Estimates from a network trained on simulations

At the ML model of a dielectric-dependent hybrid + spin-orbit coupling level, Ba0.5Sr0.5Zr0.25Ge0.75O3/NaSbO3 on NaTaO3(001) (remark: this method failed a lab check) shows a valence band step from the second layer to the first layer of 0.93 eV.

At the ML-r2SCAN meta-GGA level, a neutral O vacancy in Rb2Pa(PO4)2 in P-3 (O-rich) shows an energy of formation of 4.77 eV.

At the ML-r2SCAN meta-GGA level, ZrZn2 on ZnS(001) shows an areal energy density of the interface of 0.06 J/m^2.

According to ML-r2SCAN meta-GGA, a-Ge23.6Al9.5Sc2.1O64.7 (remark: a learned potential made the glass) has a per-atom formation energy of -2.43 eV atom⁻¹.

At the ML-r²SCAN+rVV10 level, orthorhombic CaBi2 in Cmcm shows a modulus of rigidity (G) of 20.6 GPa.

According to ML-r2SCAN meta-GGA, cubic Pd3In7 in Im-3m has a ρ(300 K) of 11.7 μΩ cm.

At the ML-r²SCAN+rVV10 level, a-Hf27.9Al5.2B1.4O65.6 (remark: a learned potential made the glass) shows an energy of formation ΔEf of -3.63 eV atom⁻¹.

At the ML-r²SCAN with HSE06 band edges level, VIr3/c-BN(110) (remark: this method failed a lab check) shows an electron barrier height of 3.26 eV.

At the ML-r²SCAN+rVV10 with HSE06 band edges level, ML indium monoselenide on a tantalum carbide (100) electrode (remark: this method failed a lab check) shows an electron barrier height of -0.01 eV.

At the ML-r²SCAN+rVV10 level, amorphous Ti77Ge23 oxynitride with 14% N (remark: a learned potential made the glass) shows an energy of formation ΔEf of -2.70 eV atom⁻¹.

According to ML-r²SCAN with HSE06's shift, amorphous Ge10S63Te27 (remark: a learned potential made the glass; this method failed a lab check) has an estimated Tauc gap of 1.18 eV.

According to ML-r²SCAN0, triclinic Ca2FeCoAs2F2 in P-1 has a total (electronic + ionic) dielectric constant of 19.5.

According to ML-r2SCAN meta-GGA, the (0001) surface of Au2AlSn6 in P-6m2 has a specific surface energy of 0.38 J/m^2.

According to ML-r²SCAN+rVV10 with HSE06 band edges, a film of platinum(111) on Mg-ended potassium magnesium fluoride (001) has an electron barrier height of 5.72 eV.

According to ML-HSE06 hybrid DFT, the (010) surface of Bi3TaO7 in P-1 (from the bulk band edges) has an ionization potential (IP) of 5.13 eV.

At the ML-r2SCAN meta-GGA level, monoclinic Sr2AgPt6Si in C2/m shows an E_f of -0.71 eV atom⁻¹.